Rough figures, taken from calculations and perturbed at random.

Our approximate r²SCAN+rVV10 with HSE06 band edges estimate of the valence band step from NaCl to SrMoO4 for cubic NaCl(100) with a tetragonal SrMoO4(001) overlayer is 0.2 eV.
With exchange and correlation described by approximate r²SCAN+rVV10 with HSE06 band edges, the valence band step from Au2O3 to InAs for orthorhombic Au2O3(010) with a cubic InAs(110) overlayer is 0.4 eV.
In the case of orthorhombic SrN6(011) with a Nowotny–Juza LiZnN(110) overlayer, the valence band step from SrN6 to LiZnN from approximate r²SCAN+rVV10 with HSE06 band edges is about 2.42 eV.
With approximate r²SCAN+rVV10 with HSE06 band edges, the valence band step from AgTcO4 to Sr3BiN for tetragonal AgTcO4(001) with a cubic antiperovskite Sr3BiN(100) overlayer is 1.58 eV.
Modelling rhombohedral LaAlO3(01-12) with a trigonal BaMg2P2(0001) overlayer with approximate r²SCAN+rVV10 with HSE06 band edges, one finds that the valence band step from LaAlO3 to BaMg2P2 is about 1.9 eV.
The entry for tetragonal AgYTe2(100) with a tetragonal CuBSe2(110) overlayer records the approximate r²SCAN+rVV10 with HSE06 band edges valence band step from AgYTe2 to CuBSe2 as 0.38 eV.
For reference, the approximate r²SCAN+rVV10 with HSE06 band edges valence band step from Sr3P4 to InGaN2 for orthorhombic Sr3P4(110) with an orthorhombic InGaN2(100) [wurtzite (11-20)] overlayer is -0.7 eV.
For tetragonal InGaP2(100) [zincblende (110)] with a cubic SrZrO3(110) overlayer, the valence band step from InGaP2 to SrZrO3 at the approximate r²SCAN+rVV10 with HSE06 band edges level of theory is -2.9 eV.
Entry for cubic Y3Al5O12(110) with a tetragonal Sm2O2Te(103) overlayer (remark: 4f levels left out): approximate r²SCAN+rVV10 with HSE06 band edges valence band step from Y3Al5O12 to Sm2O2Te = 2.9 eV.
Checked the approximate r²SCAN+rVV10 with HSE06 band edges valence band step from SiS2 to SiO2 for I-42d SiO2(001) on Ibam SiS2(110) and got about -2.99 eV.
Density functional theory with approximate r²SCAN+rVV10 with HSE06 band edges puts the valence band step from MgF2 to Ga2O3 for C2/m Ga2O3(100) on P42/mnm MgF2(100) at 2.21 eV.
For I-42d SiO2(110) on P63mc ZnO(10-10), the valence band step from ZnO to SiO2 expected from approximate r²SCAN+rVV10 with HSE06 band edges is -2.31 eV.
Going by approximate r²SCAN+rVV10 with HSE06 band edges, the valence band step from Cs2TeCl6 to Rb3AuO for Pm-3m Rb3AuO(110) on Fm-3m Cs2TeCl6(110) should be 1.17 eV.
With approximate r²SCAN+rVV10 with HSE06 band edges, the valence band step from ZnGeAs2 to YScO3 for tetragonal ZnGeAs2(110) with an orthorhombic perovskite YScO3(001) overlayer is about -2.46 eV.
